# Estimates from a network trained on simulations (not calculations)

formula	theory	remark	result
GaP/In0.125Al0.875As0.9375P0.0625 on GaAs(001)	ML-HSE06 with spin–orbit coupling	this method failed a lab check	conduction band offset (In0.125Al0.875As0.9375P0.0625 relative to GaP) 0.11 eV
junction between InxGa1−xAs (x = 0.8125) and In0.3125Al0.6875As0.5625Sb0.4375 on a (110) InAs substrate	ML-HSE06 with spin–orbit coupling	this method failed a lab check	conduction band offset (In0.3125Al0.6875As0.5625Sb0.4375 relative to In0.8125Ga0.1875As) 1.04 eV
junction between GaAs and GaAs1−xPx (x = 0.375) on a (001) GaP substrate	ML-HSE06 with spin–orbit coupling	this method failed a lab check	conduction band offset (GaAs0.625P0.375 relative to GaAs) 0.08 eV
junction between InxGa1−xP (x = 0.5) and AlAs1−xPx (x = 0.875) on a (001) GaAs substrate	ML-HSE06 with spin–orbit coupling	this method failed a lab check	conduction band offset (AlAs0.125P0.875 relative to In0.5Ga0.5P) -0.43 eV
junction between In0.125Al0.4375Ga0.4375N and AlxGa1−xN (x = 0.3125) on a (0001) GaN substrate	ML-HSE06 with spin–orbit coupling	this method failed a lab check	conduction band offset (Al0.3125Ga0.6875N relative to In0.125Al0.4375Ga0.4375N) 0.25 eV
junction between In0.5Al0.375Ga0.125As and GaAs1−xSbx (x = 0.3125) on a (110) InP substrate	ML-HSE06 with spin–orbit coupling	this method failed a lab check	conduction band offset (GaAs0.6875Sb0.3125 relative to In0.5Al0.375Ga0.125As) -0.12 eV
junction between InxAl1−xAs (x = 0.5625) and InxGa1−xAs (x = 0.625) on a (001) In0.1875Al0.8125As0.5Sb0.5 substrate	ML-HSE06 with spin–orbit coupling	this method failed a lab check	conduction band offset (In0.625Ga0.375As relative to In0.5625Al0.4375As) -0.51 eV
GaAs0.9375P0.0625/Al0.6875Ga0.3125As0.5P0.5 on GaAs(110)	ML-HSE06 with spin–orbit coupling	this method failed a lab check	conduction band offset (Al0.6875Ga0.3125As0.5P0.5 relative to GaAs0.9375P0.0625) 0.10 eV
MgS0.3125Se0.6875/Hg0.625Zn0.375Te on ZnTe(001)	ML-HSE06 with spin–orbit coupling	this method failed a lab check	conduction band offset (Hg0.625Zn0.375Te relative to MgS0.3125Se0.6875) -1.05 eV
junction between InxGa1−xAs (x = 0.875) and AlAs1−xSbx (x = 0.6875) on a (001) ZnTe substrate	ML-HSE06 with spin–orbit coupling	this method failed a lab check	conduction band offset (AlAs0.3125Sb0.6875 relative to In0.875Ga0.125As) 1.22 eV
junction between Zn0.125Mg0.875S0.5Se0.5 and GaAs1−xPx (x = 0.375) on a (001) GaAs substrate	ML-HSE06 with spin–orbit coupling	this method failed a lab check	conduction band offset (GaAs0.625P0.375 relative to Zn0.125Mg0.875S0.5Se0.5) -0.19 eV
junction between InxGa1−xP (x = 0.5625) and HgxZn1−xS (x = 0.375) on a (001) InP substrate	ML-HSE06 with spin–orbit coupling	this method failed a lab check	conduction band offset (Hg0.375Zn0.625S relative to In0.5625Ga0.4375P) -0.42 eV
Si0.34375Ge0.65625/AlAs on Si0.75Ge0.25(001)	ML-HSE06 with spin–orbit coupling	this method failed a lab check	conduction band offset (AlAs relative to Si0.34375Ge0.65625) -0.11 eV
ZnS0.3125Se0.6875/AlAs0.5625Sb0.4375 on ZnS0.3125Se0.6875(001)	ML-HSE06 with spin–orbit coupling	this method failed a lab check	conduction band offset (AlAs0.5625Sb0.4375 relative to ZnS0.3125Se0.6875) -0.14 eV
junction between In0.4375Ga0.5625As0.0625P0.9375 and InxGa1−xP (x = 0.5) on a (001) GaAs substrate	ML-HSE06 with spin–orbit coupling	this method failed a lab check	conduction band offset (In0.5Ga0.5P relative to In0.4375Ga0.5625As0.0625P0.9375) 0.01 eV
junction between In0.4375Ga0.5625As0.8125P0.1875 and AlAs on a (001) InP substrate	ML-HSE06 with spin–orbit coupling	this method failed a lab check	conduction band offset (AlAs relative to In0.4375Ga0.5625As0.8125P0.1875) 0.50 eV